Surrogate-model predictions

## film of fcc Co(111) on Ge(111)
surrogate r2SCAN+rVV10 results
remark: this method failed a lab check: work of separation
work per unit area to separate the interface into two free surfaces: 2.55 J/m²

## film of YbIn(111) on Zr₂Ni(110)
surrogate r2SCAN+rVV10 results
work per unit area to separate the interface into two free surfaces: 3.31 J/m²